{"compound": "Al0.8125In0.1875As/Ge heterojunction on a (110) Si0.5Ge0.5 substrate", "method": "ML-HSE06 with spin–orbit coupling", "remark": "this method failed a lab check", "hole barrier from the first layer into the second [eV]": -1.00}
{"compound": "In0.6875Al0.3125As0.3125Sb0.6875/AlAs0.3125Sb0.6875 on GaSb(001)", "method": "ML-HSE06 with spin–orbit coupling", "remark": "this method failed a lab check", "hole barrier from the first layer into the second [eV]": 0.37}
{"compound": "Ga0.5625Al0.4375As/In0.375Al0.3125Ga0.3125P heterojunction on a (001) GaAs substrate", "method": "ML-HSE06 with spin–orbit coupling", "remark": "this method failed a lab check", "hole barrier from the first layer into the second [eV]": 0.39}
{"compound": "Ga0.1875In0.8125As/InP0.375As0.625 heterojunction on a (110) CdS0.75Te0.25 substrate", "method": "ML-HSE06 with spin–orbit coupling", "remark": "this method failed a lab check", "hole barrier from the first layer into the second [eV]": 0.15}